Estimated by a model fitted to DFT

{"compound": "α-Al2O3", "space_group": "R-3c", "system": "Cu on Al's site next to La on Al's site", "method": "ML-estimated hybrid DFT (HSE06)", "binding energy Eb (energy cost of separating the pair) for Cu_Al (q = -2) + La_Al (q = 0) → (Cu_Al-La_Al) (q = -2) [eV]": 0.35}
{"compound": "gallium(III) nitride", "system": "substitutional Fe impurity at the Ga site adjacent to Cu at an interstitial site (Fe_Ga–Cu_i)", "method": "ML-estimated hybrid DFT (HSE06)", "remark": "shallow levels aren't counted", "donor ionization energy (1+/0) [eV]": 1.32}
{"compound": "α-calcium difluoride", "system": "substitutional O impurity at the F site adjacent to a substitutional Sc impurity at the Ca site (O_F–Sc_Ca)", "method": "ML-predicted hybrid DFT (HSE06)", "remark": "shallow levels aren't counted", "trap level Et − Ev (2+/1+) [eV]": 1.65}
{"compound": "monoclinic zirconium oxide", "space_group": "P21/c, monoclinic", "system": "substitutional Fe impurity at the Zr site adjacent to the Zr vacancy (Fe_Zr–V_Zr)", "method": "surrogate hybrid DFT (HSE06)", "binding energy Eb (energy cost of separating the pair) for Fe_Zr (q = 0) + V_Zr (q = 0) → (Fe_Zr-V_Zr) (q = 0) [eV]": 0.51}
{"compound": "diamond cubic Si", "space_group": "Fd-3m", "system": "interstitial Be next to interstitial C", "method": "surrogate hybrid DFT (HSE06)", "binding energy Eb (energy cost of separating the pair) for Be_i (q = 0) + C_i (q = 0) → (Be_i-C_i) (q = 0) [eV]": 2.11}
{"compound": "bixbyite In2O3", "space_group": "Ia-3", "system": "B on In's site next to Sn on In's site", "method": "ML-hybrid DFT (HSE06)", "binding energy Eb (energy cost of separating the pair) for neutral defects [eV]": 0.07}
{"compound": "zinc(II) oxide", "system": "substitutional Al impurity at the Zn site adjacent to a substitutional Te impurity at the O site (Al_Zn–Te_O)", "method": "ML-hybrid DFT (HSE06)", "binding energy Eb (energy cost of separating the pair) for Al_Zn (q = +1) + Te_O (q = 0) → (Al_Zn-Te_O) (q = +1) [eV]": -0.04}
{"compound": "hafnium zirconate", "space_group": "Pc, monoclinic", "system": "substitutional Sc impurity at the Hf site adjacent to a substitutional Te impurity at the O site (Sc_Hf–Te_O), modeled as an ordered alloy", "method": "ML-hybrid DFT (HSE06)", "binding energy Eb (energy cost of separating the pair) for Fermi level at the host's own trapped hole's level [eV]": 1.85}
{"compound": "2H-tungsten(IV) selenide", "space_group": "P63/mmc, hexagonal", "system": "substitutional Sc impurity at the W site adjacent to a W interstitial (Sc_W–W_i)", "method": "estimated hybrid DFT (HSE06)", "binding energy Eb (energy cost of separating the pair) for Sc_W (q = -2) + W_i (q = +1) → (Sc_W-W_i) (q = -1) [eV]": 1.66}
{"compound": "InP", "space_group": "F-43m", "system": "W migration by the interstitial mechanism, zinc-blende, charge +6", "method": "surrogate hybrid DFT (HSE06)", "migration barrier [eV]": 2.66}
{"compound": "gallium(III) phosphide", "system": "As diffusing interstitially, q = -1", "method": "ML-DFT (r2SCAN)", "migration barrier [eV]": 0.82}
{"compound": "zinc-blende GaAs", "space_group": "F-43m", "system": "Ag on Ga's site next to a vacancy of As", "method": "ML-estimated hybrid DFT (HSE06)", "remark": "shallow levels aren't counted", "trap level Et − Ev (1+/1-) [eV]": 0.49}
{"compound": "monoclinic hafnium dioxide", "system": "substitutional Ti impurity at the Hf site adjacent to Cu at an interstitial site (Ti_Hf–Cu_i)", "method": "surrogate hybrid DFT (HSE06)", "remark": "shallow levels aren't counted", "trap level Et − Ev (1+/0) [eV]": 3.34}
{"compound": "magnesia", "system": "substitutional C impurity at the Mg site adjacent to a substitutional Na impurity at the Mg site (C_Mg–Na_Mg)", "method": "estimated hybrid DFT (HSE06)", "binding energy Eb (energy cost of separating the pair) for C_Mg (q = 0) + Na_Mg (q = -1) → (C_Mg-Na_Mg) (q = -1) [eV]": 0.42}
{"compound": "β-gallia", "space_group": "C2/m, monoclinic", "system": "substitutional Ta impurity at the Ga site adjacent to the Ga vacancy (Ta_Ga–V_Ga)", "method": "ML-hybrid DFT (HSE06)", "binding energy Eb (energy cost of separating the pair) for Fermi level at the host's own trapped hole's level [eV]": -0.85}
{"compound": "rutile titania", "system": "substitutional Hf impurity at the Ti site adjacent to a substitutional Se impurity at the O site (Hf_Ti–Se_O)", "method": "ML-predicted hybrid DFT (HSE06)", "binding energy Eb (energy cost of separating the pair) for Hf_Ti (q = 0) + Se_O (q = +4) + h⁺ → (Hf_Ti-Se_O) (q = +5) [eV]": 0.05}
{"compound": "aluminium", "system": "V_Al-mediated B_Al diffusion", "method": "surrogate DFT (r2SCAN)", "migration barrier [eV]": 1.25}
{"compound": "aluminium arsenide", "system": "C at an interstitial site adjacent to Cl at an interstitial site (C_i–Cl_i)", "method": "surrogate hybrid DFT (HSE06)", "remark": "shallow levels aren't counted", "donor ionization energy (1+/0) [eV]": 1.01}
{"compound": "tetragonal rutile stannic oxide", "system": "substitutional Zn impurity at the Sn site adjacent to a substitutional Zr impurity at the Sn site (Zn_Sn–Zr_Sn)", "method": "estimated hybrid DFT (HSE06)", "binding energy Eb (energy cost of separating the pair) for Zn_Sn (q = -2) + Zr_Sn (q = 0) → (Zn_Sn-Zr_Sn) (q = -2) [eV]": 0.33}
{"compound": "alpha-quartz SiO2", "space_group": "P3221", "system": "vacancy of O next to interstitial Si", "method": "surrogate hybrid DFT (HSE06)", "remark": "shallow levels aren't counted", "trap level Et − Ev (2+/1+) [eV]": 3.35}
{"compound": "indium gallium zinc oxide", "space_group": "P2/m, monoclinic", "system": "substitutional Nb impurity at the Ga site adjacent to a substitutional Te impurity at the O site (Nb_Ga–Te_O), modeled as an ordered alloy", "method": "ML-hybrid DFT (HSE06)", "remark": "shallow levels aren't counted", "trap level Et − Ev (4+/2+) [eV]": 0.62}
{"compound": "wurtzite AlN", "space_group": "P63mc", "system": "O on N's site next to Te on N's site", "method": "ML-hybrid DFT (HSE06)", "binding energy Eb (energy cost of separating the pair) for O_N (q = -1) + Te_N (q = +1) → (O_N-Te_N) (q = 0) [eV]": 1.54}
{"compound": "HfSiO4", "space_group": "I41/amd", "system": "Al on Hf's site next to Mg on Si's site", "method": "ML-estimated hybrid DFT (HSE06)", "remark": "shallow levels aren't counted", "acceptor ionization energy (0/1-) [eV]": 1.14}
{"compound": "zincblende SiGe", "system": "substitutional C impurity at the Ge site adjacent to O at an interstitial site (C_Ge–O_i), modeled as an ordered alloy", "method": "estimated hybrid DFT (HSE06)", "binding energy Eb (energy cost of separating the pair) for C_Ge (q = 0) + O_i (q = 0) → (C_Ge-O_i) (q = 0) [eV]": 0.65}
{"compound": "rutile germanium oxide", "space_group": "P42/mnm, tetragonal", "system": "substitutional La impurity at the Ge site adjacent to a substitutional N impurity at the O site (La_Ge–N_O)", "method": "ML-hybrid DFT (HSE06)", "binding energy Eb (energy cost of separating the pair) for La_Ge (q = 0) + N_O (q = +2) → (La_Ge-N_O) (q = +2) [eV]": 2.44}
{"compound": "diamond-cubic Ge", "space_group": "Fd-3m", "system": "Zn on Ge's site next to interstitial C", "method": "ML-estimated hybrid DFT (HSE06)", "binding energy Eb (energy cost of separating the pair) for Zn_Ge (q = -2) + C_i (q = +1) → (Zn_Ge-C_i) (q = -1) [eV]": 1.08}
{"compound": "TiN", "space_group": "Fm-3m", "system": "Bi migration by the vacancy mechanism, rock-salt, on N's site, paired with a vacancy of N", "method": "ML-estimated DFT (r2SCAN)", "migration barrier [eV]": 4.49}
{"compound": "alpha-SnO", "space_group": "P4/nmm", "system": "Ba on Sn's site next to a vacancy of O", "method": "ML-estimated hybrid DFT (HSE06)", "binding energy Eb (energy cost of separating the pair) for Ba_Sn (q = 0) + V_O (q = +2) → (Ba_Sn-V_O) (q = +2) [eV]": 0.36}
{"compound": "ZrSiO4", "space_group": "I41/amd", "system": "Sn on Zr's site next to interstitial N", "method": "ML-hybrid DFT (HSE06)", "remark": "shallow levels aren't counted", "trap depth Ec − Et (1-/2-) [eV]": 1.63}
{"compound": "cubic Y2O3", "space_group": "Ia-3", "system": "Fe on Y's site next to Zr on Y's site", "method": "ML-predicted hybrid DFT (HSE06)", "binding energy Eb (energy cost of separating the pair) for Fe_Y (q = -1) + Zr_Y (q = 0) → (Fe_Y-Zr_Y) (q = -1) [eV]": 0.53}
{"compound": "rhombohedral lanthanum aluminum oxide", "system": "substitutional Ca impurity at the La site adjacent to a substitutional Ta impurity at the La site (Ca_La–Ta_La)", "method": "estimated hybrid DFT (HSE06)", "remark": "shallow levels aren't counted", "trap level Et − Ev (1+/0) [eV]": 4.12}
{"compound": "BN", "space_group": "F-43m", "system": "Cd on B's site next to Ga on N's site", "method": "ML-estimated hybrid DFT (HSE06)", "binding energy Eb (energy cost of separating the pair) for Cd_B (q = 0) + Ga_N (q = +1) → (Cd_B-Ga_N) (q = +1) [eV]": 3.43}